Properties predicted by machine learning for materials that may not exist:

a-Ti₂₃.₂Si₆.₇Mg₅.₃O₆₄.₉ | ML-HSE06 (remark: a learned potential made the glass) | predicted band gap including tail states: 4.06 eV
Os(0001)/rock salt-structured NaCl(110) | ML-r2SCAN+rVV10 with HSE06 band edges | Φ_Bn: 2.84 eV
NaF(100) (Fm3̄m) deposited on CaSc₂O₄(001) (Pnma), lattice match 2 | ML-r2SCAN+rVV10 (remark: this method failed a lab check) | work of separation (WoS): 0.69 J m-2
monoclinic CsHf₂Te₃S (P2₁/m, #11) | ML-LDA | predicted E_gap: 0.00 eV
rhombohedral CsNaHg₂I₆ (R3̄, #148) | ML-r2SCAN+rVV10 | enthalpy of formation: -0.83 eV per atom
triclinic CaTiO₃ (calcium titanium trioxide) (P1̄, #2) | ML-r2SCAN0 | high-frequency relative permittivity: 3.03
interface of In₀.₀₆₂₅Ga₀.₉₃₇₅As₀.₈₁₂₅Sb₀.₁₈₇₅ with In₀.₁₈₇₅Al₀.₇₅Ga₀.₀₆₂₅As₀.₁₈₇₅Sb₀.₈₁₂₅, pseudomorphic on InP(001) | ML-HSE06+SOC (remark: this method failed a lab check) | CBO (second layer relative to the first layer): 0.66 eV
interface of In₀.₄₃₇₅Ga₀.₅₆₂₅As₀.₀₆₂₅P₀.₉₃₇₅ with GaAs₀.₈₁₂₅Sb₀.₁₈₇₅, pseudomorphic on InAs(001) | ML-HSE06+SOC (remark: this method failed a lab check) | VBO (first layer relative to the second layer): -0.41 eV
SrHf6H4Au3S12O10 (Amm2) | ML-r2SCAN | predicted E_gap: 0.05 eV
amorphous aluminum-nitrogen (84 at.% Al and 16 at.% N, mass density 2.416 g cm⁻³) | ML-r2SCAN (remark: a learned potential made the glass) | zero-frequency dielectric constant: 15.6
tetragonal K₂BeSnSe₄ (I4̄2m, #121), H interstitial defect (Hᵢ) | an ML model of the study of a defect (r2SCAN+rVV10, against HSE06's band edges) (remark: further charges may be stable) | E_form (mid-gap Fermi level, growth conditions favoring the defect): 1.68 eV
cubic Zr₃Ga₂AgAu₁₈ (P4̄3m, #215) | ML-r2SCAN | enthalpy of formation: -0.27 eV per atom
rhombohedral Be₄Hg₁₂S₁₅Se (R3m, #160), (101̄1) slab | ML-r2SCAN | surface energy γ: 0.30 J m-2
hexagonal Li₂Ca₃N₆ (P6₃/mcm, #193), (112̄0) slab | ML-r2SCAN | vacuum work function: 2.32 eV
hexagonal Pa₄Co₃Cu₃O₁₆ (P6₃/mmc, #194) | ML-r2SCAN+U | shear elastic modulus: 48.9 GPa
monoclinic MgTi (Pm, #6) | ML-PBEsol+SOC | electron-phonon resistivity at 300 K: 58 μΩ cm
cubic CdS (cadmium monosulfide) (F4̄3m, #216), Ag on the Cd site (AgCd), Δμ at the growth limit of lowest defect ΔH_f | ML-r2SCAN with HSE06 band edges (remark: further charges may be stable) | ΔH_f (E_F = E_VBM + E_g/2): 0.70 eV
monoclinic Zr₃TiW₈O₃₂ (C2, #5) | ML-DD-r2SCANH with spin-orbit coupling | predicted E_gap: 5.31 eV
NaBr(110) (Fm3̄m) deposited on Na₃OCl(100) (Pm3̄m) | ML-r2SCAN+rVV10 (remark: this method failed a lab check) | work of separation (WoS): 0.60 J m-2
a-Si₂₆.₄Y₈.₃O₆₅.₃ | ML-r2SCAN (remark: a learned potential made the glass) | per-atom formation energy: -3.11 eV per atom
rhombohedral TlPd₂O₃ (R3̄m, #166) | ML-r2SCAN | ion-clamped dielectric constant (r²SCAN): 9.3
amorphous gallium-tellurium-selenium (26 at.% Ga, 22 at.% Te and 52 at.% Se) | ML-HSE06 (remark: a learned potential made the glass) | predicted band gap (tail states excluded): 1.66 eV
Cu₂GeS₃(010) (Cc)/OsSi(100) (P2₁3) interface | ML-r2SCAN+rVV10 with HSE06 band edges | VBO (film relative to the substrate): -0.40 eV
Ag(111)/sinoite-structured Si₂N₂O(010) | ML-r2SCAN+rVV10 with HSE06 band edges | Φ_Bn: 4.32 eV
tetragonal Sc₂NIn₉ (P4/mmm, #123) | ML-r2SCAN | predicted E_gap: 0.00 eV
ZnSe(110) (F4̄3m) with a Hf(0001) (P6₃/mmc) overlayer | ML-r2SCAN+rVV10 with HSE06 band edges (remark: this method failed a lab check) | Φ_Bn: 0.23 eV
amorphous Co71Si29 oxynitride with 5% N | ML-r2SCAN+rVV10 (remark: a learned potential made the glass) | tensile modulus: 86 GPa
orthorhombic Fe₂ThAl (Cmcm, #63) | ML-r2SCAN | electron-phonon resistivity at 300 K: 74 μΩ cm
rhombohedral KBiSSe (R3m, #160) | ML-r2SCAN+rVV10 | effective hole mass: 1.67 m_e
BaPr2NiO5 (Immm), interstitial Ba | ML-r2SCAN with HSE06 band edges (remark: further charges may be stable; 4f levels left out) | trap level E_t − E_v (+/0): 3.30 eV
trigonal LaFeCu (P3̄m1, #164), (011̄1) slab | ML-PBEsol | surface energy γ: 1.07 J m-2
KNbO3/La0.5Bi0.5Al0.25Sc0.75O3 on NdGaO3(001) | an ML model of a dielectric-dependent hybrid+SOC (remark: this method failed a lab check) | VBO (first layer relative to the second layer): -1.03 eV